LuSe (lutetium monoselenide) (Fm-3m) was studied in ML-r2SCAN+rVV10, where its transverse speed of sound equals 1.9 km/s.

Al3SbSe2 (I4/mmm) was studied in ML-r2SCAN+rVV10, where its transverse speed of sound equals 2.9 km/s.

PbP2O2N2 (R-3c) was studied in ML-DFT-r2SCAN, where its transverse speed of sound equals 2.2 km/s.

Within ML-DFT-r2SCAN, Cs2Zn3F8 (C2/m) is found to have a transverse speed of sound of 1.6 km/s.

Within ML-DFT-r2SCAN, silver gallium selenide (AgGa2Se4) (P-42m) is found to have a transverse speed of sound of 1.6 km/s.

Dy8P3S4 (C2/m) was studied in ML-DFT-r2SCAN, where its transverse speed of sound equals 2.8 km/s.

Within ML-r2SCAN+rVV10, SrCuZn2Sn4 (I4mm) is found to have a transverse speed of sound of 1.8 km/s.

Within ML-DFT-r2SCAN, Sc2HfNi3 intermetallic (Cmmm) is found to have a transverse speed of sound of 2.5 km/s.

calcium yttrium selenide (Ca2Y2Se5) (P-3m1) was studied in ML-r2SCAN+rVV10, where its transverse speed of sound equals 2.4 km/s.

mercury zinc sulfide (Hg2ZnS3) (Imm2) was studied in ML-DFT-r2SCAN, where its transverse speed of sound equals 1.7 km/s.

Within ML-DFT-r2SCAN, LaNi2SiC (Cmcm) is found to have a transverse speed of sound of 3.2 km/s.

lanthanum magnesium tungsten oxide (La2MgWO6) (P-1) was studied in ML-r2SCAN+U, where its transverse speed of sound equals 2.7 km/s.

Within ML-DFT-r2SCAN, aluminum chromium carbide (Al2Cr2C3) (C2/m) is found to have a transverse speed of sound of 5.0 km/s.

Within ML-DFT-r2SCAN, iron aluminum silicide (FeAlSi2) (Cmcm) is found to have a transverse speed of sound of 4.7 km/s.

Within ML-DFT-r2SCAN, BaGe(TeO4)3 (R3c) is found to have a transverse speed of sound of 3.3 km/s.

Hf4AlC3 (Pm-3m) was studied in ML-DFT-r2SCAN, where its transverse speed of sound equals 3.5 km/s.